# Approximate values from a learned model for possibly hypothetical materials (not simulated directly)

1. P4/mmm TiAlN2(001) [rock salt (100)] on F-43m BeS(100): ML-r2SCAN+rVV10 with HSE06 band edges (remark: this method failed a lab check) electron barrier 0.92 eV
2. Al(100)/B4C(010) Schottky contact: ML-r2SCAN+rVV10 with HSE06 band edges (remark: this method failed a lab check) electron barrier 1.94 eV
3. Pt2Si(100)/4H SiC(11-20) Schottky contact: ML-r2SCAN+rVV10 with HSE06 band edges (remark: this method failed a lab check) electron barrier 1.76 eV
4. Au(111)/PtO2(110) Schottky contact: ML-r2SCAN+rVV10 with HSE06 band edges (remark: this method failed a lab check) electron barrier 0.93 eV
5. Fe(100)/InSe(0001) [P-6m2] Schottky contact: ML-r2SCAN+rVV10 with HSE06 band edges (remark: this method failed a lab check) electron barrier 0.59 eV
6. TiN(100)/Bi2O3(11-1) Schottky contact: ML-r2SCAN+rVV10 with HSE06 band edges (remark: this method failed a lab check) electron barrier 0.42 eV
7. Ti2GaN(0001)/SiB3(010) Schottky contact: ML-r2SCAN+rVV10 with HSE06 band edges (remark: this method failed a lab check) electron barrier 0.76 eV
8. TaO2(100)/K3Sb(0001) Schottky contact: ML-r2SCAN+rVV10 with HSE06 band edges (remark: this method failed a lab check) electron barrier 0.46 eV
9. NbPd3(101)/4H SiC(10-10) Schottky contact: ML-r2SCAN+rVV10 with HSE06 band edges (remark: this method failed a lab check) electron barrier 1.67 eV
10. hexagonal NbN(10-10)/MgTe2O5(010) Schottky contact: ML-r2SCAN+rVV10 with HSE06 band edges (remark: this method failed a lab check) electron barrier 1.97 eV
11. Pt2Si(100)/tetragonal GeO2(100) Schottky contact: ML-r2SCAN+rVV10 with HSE06 band edges (remark: this method failed a lab check) electron barrier 0.13 eV
12. Fd-3m LaMg2(111) on Ia-3 Sc2O3(100): ML-r2SCAN+rVV10 with HSE06 band edges (remark: this method failed a lab check) electron barrier 0.86 eV
13. P63/mmc C(0001) on R-3m LaCuO2(01-12): ML-r2SCAN+rVV10 with HSE06 band edges (remark: this method failed a lab check) electron barrier 2.73 eV
14. NdPt2(110)/BaZrO3(100) Schottky contact, fit 2: ML-r2SCAN+rVV10 with HSE06 band edges (remark: this method failed a lab check; 4f levels left out) electron barrier 0.90 eV
15. P4/nmm CuMnAs(001) on P63mc InN(11-20): ML-r2SCAN+rVV10 with HSE06 band edges (remark: this method failed a lab check) electron barrier -0.79 eV
16. Fm-3m Ag(100) on P-3m1 MgBr2(0001): ML-r2SCAN+rVV10 with HSE06 band edges (remark: this method failed a lab check) electron barrier 1.16 eV
17. Pt2Si(112)/As2Te3(100) Schottky contact, fit 2: ML-r2SCAN+rVV10 with HSE06 band edges (remark: this method failed a lab check) electron barrier 0.26 eV
18. AuZn(110)/ferroelectric orthorhombic HfO2(100) Schottky contact: ML-r2SCAN+rVV10 with HSE06 band edges (remark: this method failed a lab check) electron barrier 1.72 eV
19. Sn(110)/CuFeO2(01-12) Schottky contact: ML-r2SCAN+rVV10 with HSE06 band edges (remark: this method failed a lab check) electron barrier 0.77 eV
20. Hf(0001)/SiSe2(100) Schottky contact: ML-r2SCAN+rVV10 with HSE06 band edges (remark: this method failed a lab check) electron barrier 1.28 eV
21. I4/mmm Pt2Si(101) on P63/mmc LaSeF(10-14), fit 3: ML-r2SCAN+rVV10 with HSE06 band edges (remark: this method failed a lab check) electron barrier 0.80 eV
22. TaB2(10-11)/cubic C(100) Schottky contact, fit 3: ML-r2SCAN+rVV10 with HSE06 band edges (remark: this method failed a lab check) electron barrier 4.36 eV
23. TbZn(100)/CdF2(111) Schottky contact: ML-r2SCAN+rVV10 with HSE06 band edges (remark: this method failed a lab check; 4f levels left out) electron barrier 0.01 eV
24. NiSb(10-10)/RbYS2(0001) Schottky contact, fit 2: ML-r2SCAN+rVV10 with HSE06 band edges (remark: this method failed a lab check) electron barrier 2.91 eV